Zn0.8125Mg0.1875Se/AlAs heterojunction on a (001) GaAs0.875P0.125 substrate
functional: ML-HSE06+SOC
remark: this method failed a lab check
electron barrier from the first layer into the second: 0.10 eV

tetragonal ordered Mg0.5Hg0.5Se (space group I-42d, No. 122), point defect Vac_{Mg}, growth conditions most conducive to defect formation
functional: ML-r2SCAN+rVV10 with HSE06 band edges
remark: further charges may be stable
formation energy with Fermi level in mid gap: 1.54 eV

monoclinic LiSbAs2O7 (space group C2, No. 5)
functional: ML-HSE06, on the structure from r2SCAN
electronic permittivity in HSE06: 3.39

La2ScNi9 (space group R-3m)
functional: ML-r2SCAN meta-GGA
predicted band gap: 0.00 eV

orthorhombic CuGa2AsTe2 (space group Cmc21, No. 36)
functional: ML-r2SCAN+rVV10
electron effective mass: 0.096 electron masses

monoclinic Ba2Y3AgPdS7 (space group P21, No. 4)
functional: ML-r2SCAN meta-GGA
static dielectric constant: 18.4

rhombohedral K3Mn2O8 (potassium manganese oxide) (space group R-3m, No. 166)
functional: ML-HSE06 hybrid DFT
predicted band gap: 0.06 eV

hexagonal intermetallic MgSc4Cu2Ni2 (space group P6/mmm, No. 191), (10-12) slab
functional: ML-r2SCAN+rVV10
work function: 3.46 eV

Pt7Cu/Ge(111) interface
functional: ML-r2SCAN meta-GGA
interface energy: -1.32 J/m²

trigonal CoPtAsS6 (space group P312, No. 149)
functional: ML-r2SCAN+U
bulk modulus: 43.9 GPa

trigonal ordered Cs1.5K0.5MnCl4 (space group P-3m1, No. 164)
functional: ML-r2SCAN+U+rVV10
hole mass: 9.5 m_e

triclinic Sr6MnCoSb4O18 (space group P-1, No. 2)
functional: ML-HSE06 hybrid DFT
predicted band gap: 1.76 eV

BaSn0.25Ti0.75O3/SrZr0.5Sn0.5O3 heterojunction on a (001) PrScO3 substrate
functional: an ML model of a dielectric-dependent hybrid+SOC
remark: this method failed a lab check
hole barrier from the first layer into the second: 0.73 eV

Al2O3 (space group R-3c), Mg on Al's site
functional: ML-r2SCAN meta-GGA
remark: further charges may be stable
transition level above valence band (0/-1): 1.26 eV

trigonal intermetallic La5Pd2Ag (space group P312, No. 149)
functional: ML-r2SCAN meta-GGA
bulk modulus: 43.7 GPa

monoclinic ordered Sr0.8Ca1.2NbN3 (space group C2/m, No. 12)
functional: ML-r2SCAN meta-GGA
mean linear thermal expansion at 300 K: 9.5 ppm/K

melt-quenched amorphous Al0.43Si0.36La0.21O1.68
functional: an ML model of a learned potential
density: 3.49 g/cm³

orthorhombic Ca3VN3 (calcium vanadium nitride) (space group Cmcm, No. 63)
functional: ML-HSE06 hybrid DFT
electronic permittivity: 6.44

Pt3Os on amorphous Al2O3, with 4.5 O/nm² at the interface
functional: ML-r2SCAN meta-GGA
remark: a learned potential made the glass
unrelaxed work of separation: 1.80 J/m²

monoclinic ordered Na2Ga3AgTe4.5Se1.5 (space group C2/c, No. 15), point defect Vac_{Se}
functional: ML-r2SCAN+rVV10 with HSE06 band edges
remark: further charges may be stable
transition level above valence band (0/-1): 1.30 eV

orthorhombic Ta4Ni7Yb7Se2 (tantalum nickel ytterbium selenide) (space group Immm, No. 71)
functional: ML-r2SCAN+rVV10
formation energy: -0.57 eV per atom

hexagonal ruthenium (space group P63/mmc, No. 194), Al in dilute solid solution
functional: ML-r2SCAN meta-GGA
heat of solution from its element: -0.64 eV

monoclinic Y2HfGeAu3Se7 (space group C2/m, No. 12)
functional: ML-r2SCAN+rVV10
formation energy: -1.04 eV per atom

Au (space group Fm-3m), dilute Ru solute
functional: ML-r2SCAN meta-GGA
heat of solution from its element: 1.41 eV